Surrogate-model predictions

wurtzite zinc monoxide [P63mc, #186], interstitial zinc adjacent to indium replacing zinc (Zn_i–In_Zn) / ML-predicted DFT-HSE06 (remark: shallow levels aren't counted) / transition level ε(+3/+1) measured from the VBM 2.22 eV
w-aluminium nitride, interstitial oxygen adjacent to yttrium replacing aluminum (O_i–Y_Al) / ML-estimated DFT-HSE06 (remark: shallow levels aren't counted) / transition level ε(+1/0) measured from the VBM 0.47 eV
hexagonal La2O3 [P-3m1], Cd on La's site next to Si on La's site / ML-estimated DFT-HSE06 (remark: shallow levels aren't counted) / transition level ε(0/-2) measured from the VBM 4.73 eV
theta-aluminum(III) oxide, tin replacing aluminum adjacent to phosphorus replacing oxygen (SnAl–PO) / surrogate DFT-HSE06 (remark: shallow levels aren't counted) / transition level ε(+1/0) measured from the VBM 2.16 eV
orthorhombic hafnium(IV) oxide (HfO2) [Pca21, #29], lanthanum replacing hafnium adjacent to iron replacing hafnium (LaHf–FeHf) / ML-predicted DFT-HSE06 (remark: shallow levels aren't counted) / transition level ε(+2/+1) measured from the VBM 0.38 eV
α-gallium mononitride, interstitial vanadium adjacent to silicon replacing gallium / ML-predicted DFT-HSE06 (remark: shallow levels aren't counted) / transition level ε(+3/+2) measured from the VBM 1.56 eV
low quartz (silicon(IV) oxide), interstitial vanadium adjacent to antimony replacing silicon / surrogate DFT-HSE06 (remark: shallow levels aren't counted) / transition level ε(+3/+2) measured from the VBM 1.96 eV
ZB gallium monoarsenide, interstitial nitrogen adjacent to titanium replacing gallium (N_i–Ti_Ga) / ML-predicted DFT-HSE06 (remark: shallow levels aren't counted) / acceptor ionization energy (0/-1) 1.19 eV
diamond-cubic germanium, interstitial vanadium adjacent to interstitial potassium / surrogate DFT-HSE06 (remark: shallow levels aren't counted) / transition level ε(+2/+1) measured from the VBM 0.39 eV
zincblende carborundum, interstitial vanadium adjacent to arsenic replacing carbon / ML-DFT-HSE06 (remark: shallow levels aren't counted) / transition level ε(+4/+3) measured from the VBM 0.12 eV
beta-Ga2O3 [C2/m], Fe on Ga's site next to interstitial Ni / surrogate DFT-HSE06 (remark: shallow levels aren't counted) / acceptor ionization energy (0/-1) 3.76 eV
elemental silicon-I, tellurium at a substitutional site adjacent to palladium at a substitutional site (TeSi–PdSi) / surrogate DFT-HSE06 (remark: shallow levels aren't counted) / transition level ε(+2/+1) measured from the VBM 0.25 eV
C-type scandium sesquioxide, interstitial hydrogen adjacent to arsenic replacing scandium (H_i–As_Sc) / surrogate DFT-HSE06 (remark: shallow levels aren't counted) / transition level ε(-1/-3) measured from the VBM 4.78 eV
rocksalt magnesium monoxide, interstitial lithium adjacent to carbon replacing oxygen (Li_i–C_O) / surrogate DFT-HSE06 (remark: shallow levels aren't counted) / transition level ε(+3/+1) measured from the VBM 1.84 eV
hexagonal boron nitride, interstitial hydrogen adjacent to yttrium replacing boron (H_i–Y_B) / ML-DFT-HSE06 (remark: shallow levels aren't counted) / transition level ε(+1/-1) measured from the VBM 3.45 eV
bixbyite diindium trioxide [Ia-3, #206], scandium replacing indium adjacent to molybdenum replacing indium (ScIn–MoIn) / ML-estimated DFT-HSE06 (remark: shallow levels aren't counted) / transition level ε(+3/+2) measured from the VBM 1.64 eV
monoclinic zirconium(IV) oxide, chlorine replacing oxygen adjacent to cadmium replacing zirconium (ClO–CdZr) / surrogate DFT-HSE06 (remark: shallow levels aren't counted) / transition level ε(+3/+1) measured from the VBM 0.59 eV
diamond (carbon), interstitial nickel adjacent to arsenic at a substitutional site (Ni_i–As_C) / ML-DFT-HSE06 (remark: shallow levels aren't counted) / transition level ε(+2/+1) measured from the VBM 0.82 eV
monoclinic indium gallium zinc oxide (InGaZnO4) [P2/m, #10], phosphorus replacing zinc adjacent to beryllium replacing zinc (PZn–BeZn), atomically ordered alloy / ML-predicted DFT-HSE06 (remark: shallow levels aren't counted) / transition level ε(+3/+1) measured from the VBM 2.34 eV
rhombohedral LaAlO3 [R-3c], Mg on Al's site next to Nb on Al's site / ML-estimated DFT-HSE06 (remark: shallow levels aren't counted) / acceptor ionization energy (0/-1) 4.57 eV
sphalerite zinc monoselenide, interstitial zinc adjacent to interstitial nickel (Zn_i–Ni_i) / estimated DFT-HSE06 (remark: shallow levels aren't counted) / transition level ε(+2/0) measured from the VBM 1.96 eV
HfZrO4 [Pc], Be on Hf's site next to Be on Zr's site, an ordered alloy / ML-estimated DFT-HSE06 (remark: shallow levels aren't counted) / transition level ε(0/-2) measured from the VBM 1.69 eV
zincblende aluminium arsenide, interstitial lithium adjacent to interstitial arsenic (Li_i–As_i) / ML-predicted DFT-HSE06 (remark: shallow levels aren't counted) / transition level ε(+2/+1) measured from the VBM 0.6 eV
zinc-blende ZnS [F-43m], K on Zn's site next to N on S's site / ML-DFT-HSE06 (remark: shallow levels aren't counted) / transition level ε(+1/0) measured from the VBM 0.17 eV